Approximate values: calculated results with some random noise added.

Approximate HSE | the (Ga_Zr + Cl_O) complex in monoclinic zirconium dioxide (P21/c) | metastable E_CBM - E(+/0) | 4.46 eV
The approximate HSE metastable E_CBM - E(2-/3-) for the (C_O + Al_Zr) complex in monoclinic ordered Hf0.5Zr0.5O2 (Pc, alloy with ordered site occupancy) is 2.03 eV.
When the (Vac_Ge + Sb_Ge) complex in rutile germania (remark: the host may rearrange around Sb_Ge–v_Ge(0)) is treated with approximate HSE, the metastable E_CBM - E(0/-) is 2.5 eV.
Note that the approximate HSE metastable E_CBM - E(3-/4-) for the (H_i + Ti_Hf) complex in polar orthorhombic hafnia (Pca21) is 0.1 eV.
The approximate HSE value of the metastable E_CBM - E(0/-) for B on C's site next to interstitial C in 4H-SiC (P63mc) is 1.28 eV.
The approximate HSE functional places the metastable E_CBM - E(3+/2+) for the (C_i + Si_C) complex in 4H-silicon carbide (remark: Si_C–C_i(+2) has rearranged away from the named sites) at about 1.98 eV.
Question: For the (Y_Zr + Cl_O) complex in monoclinic zirconium dioxide (P21/c) (remark: the host may rearrange around Cl_O–Y_Zr(+2)), what is the metastable E_CBM - E(3+/2+) in approximate HSE? Answer: 5.0 eV.
Modelling the (C_i + Be_C) complex in diamond (carbon) (remark: Be_C–C_i(0) has rearranged away from the named sites) with approximate HSE, one finds that the metastable E_CBM - E(0/-) is 0.90 eV.
In this work, the metastable E_CBM - E(3+/2+) for C on O's site next to Sr on Hf's site in HfZrO4 (Pc, an ordered alloy) (remark: the host may rearrange around C_O–Sr_Hf(+2)) at the approximate HSE level is 3.32 eV.
Within the approximate HSE approximation, the metastable E_CBM - E(-/2-) for the point defect C_O in monoclinic zirconium dioxide (P21/c) takes the value about 2.80 eV.
